At the ML-DFT-r2SCAN level, the lithium silver telluride Li$_{2}$Ag$_{4}$Te$_{3}$ (P2$_{1}$/c, monoclinic) (temperature: 300) shows a mean lattice thermal conductivity with one isotope of each element at 300 K by the Boltzmann equation in r2SCAN of 0.35 W/(m K).
At the ML-DFT-r2SCAN level, Sr$_{3}$Mg$_{2}$V$_{2}$PtO$_{12}$ (P2$_{1}$, monoclinic) (at 300 K) shows an isotopically pure lattice thermal conductivity of 1.74 W/(m K).
According to ML-r²SCAN+rVV10, YIn3S6 (R3) has a mean lattice thermal conductivity with one isotope of each element at 300 K by the Boltzmann equation in r2SCAN of 2.51 W/(m K).
At the ML-DFT-r2SCAN level, Zn3B7O13F (R3c) (at 300 K) shows an isotopically pure lattice thermal conductivity of 10.7 W/(m K).
According to ML-DFT-r2SCAN, Pd(BF$_{4}$)F (P4/n, tetragonal) (at 300 K) has an isotopically pure lattice thermal conductivity of 2.63 W/(m K).
According to ML-r²SCAN+rVV10, the calcium yttrium copper selenide CaYCuSe$_{3}$ (Cmcm, orthorhombic) (at 300 K) has an isotopically pure lattice thermal conductivity of 1.86 W/(m K).
At the ML-DFT-r2SCAN level, ordered Ga$_{0.2}$In$_{0.8}$As (P2$_{1}$, monoclinic) (temperature: 300) shows a mean lattice thermal conductivity with one isotope of each element at 300 K by the Boltzmann equation in r2SCAN of 15.3 W/(m K).
According to ML-DFT-r2SCAN, Sr$_{2}$NbO$_{4}$Cl (Pbcm, orthorhombic) (at 300 K) has an isotopically pure lattice thermal conductivity of 2.18 W/(m K).
At the ML-DFT-r2SCAN level, the yttrium vanadium oxide YVO$_{4}$ (I4$_{1}$/amd, tetragonal) (temperature: 300) shows a mean lattice thermal conductivity with one isotope of each element at 300 K by the Boltzmann equation in r2SCAN of 9.3 W/(m K).
According to ML-r²SCAN+U, Ca2CrSbO6 (P21/c) (at 300 K) has an isotopically pure lattice thermal conductivity of 8.2 W/(m K).
According to ML-DFT-r2SCAN, La2Hf2O7 (Fd-3m) (at 300 K) has an isotopically pure lattice thermal conductivity of 2.79 W/(m K).
According to ML-DFT-r2SCAN, Ra$_{2}$GeS$_{4}$ (Pmn2$_{1}$, orthorhombic) (at 300 K) has an isotopically pure lattice thermal conductivity of 0.57 W/(m K).
According to ML-DFT-r2SCAN, the lithium strontium antimonide Li$_{4}$SrSb$_{2}$ (R$\bar{3}$m, rhombohedral) (at 300 K) has an isotopically pure lattice thermal conductivity of 3.5 W/(m K).
At the ML-DFT-r2SCAN level, the lutetium magnesium telluride Lu$_{2}$MgTe$_{4}$ (Fd$\bar{3}$m, cubic) (at 300 K) shows an isotopically pure lattice thermal conductivity of 3.6 W/(m K).
At the ML-DFT-r2SCAN level, Li$_{2}$MgZnFeH$_{8}$ (Pbam, orthorhombic) (at 300 K) shows an isotopically pure lattice thermal conductivity of 3.6 W/(m K).
At the ML-DFT-r2SCAN level, La2SeF4 (R-3m) (at 300 K) shows an isotopically pure lattice thermal conductivity of 2.80 W/(m K).
At the ML-DFT-r2SCAN level, the copper calcium tin telluride Cu$_{2}$Ca$_{7}$SnTe$_{10}$ (P$\bar{4}$2$_{1}$m, tetragonal) (temperature: 300) shows a mean lattice thermal conductivity with one isotope of each element at 300 K by the Boltzmann equation in r2SCAN of 1.37 W/(m K).
At the ML-DFT-r2SCAN level, Sr$_{2}$SnS$_{3}$F$_{2}$ (Pnma, orthorhombic) (at 300 K) shows an isotopically pure lattice thermal conductivity of 2.10 W/(m K).
According to ML-DFT-r2SCAN, SiSbAs$_{2}$PRu$_{2}$ (P2$_{1}$2$_{1}$2$_{1}$, orthorhombic) (at 300 K) has an isotopically pure lattice thermal conductivity of 16.4 W/(m K).
At the ML-DFT-r2SCAN level, B (R$\bar{3}$m, rhombohedral) shows a mean lattice thermal conductivity with one isotope of each element at 300 K by the Boltzmann equation in r2SCAN of 136 W/(m K).
At the ML-DFT-r2SCAN level, the lutetium iridium oxide Lu$_{2}$IrO$_{6}$ (P4$_{2}$/mnm, tetragonal) shows a mean lattice thermal conductivity with one isotope of each element at 300 K by the Boltzmann equation in r2SCAN of 10.9 W/(m K).
At the ML-DFT-r2SCAN level, Sr$_{3}$Sc$_{2}$In$_{2}$MoSe$_{2}$O$_{10}$ (P$\bar{1}$, triclinic) (at 300 K) shows an isotopically pure lattice thermal conductivity of 2.80 W/(m K).
At the ML-DFT-r2SCAN level, cotunnite-type MgH$_{2}$ (at 300 K) shows an isotopically pure lattice thermal conductivity of 13.7 W/(m K).
According to ML-r²SCAN+rVV10, the lutetium zinc cadmium sulfide Lu$_{2}$ZnCdS$_{5}$ (C2/c, monoclinic) (at 300 K) has an isotopically pure lattice thermal conductivity of 2.68 W/(m K).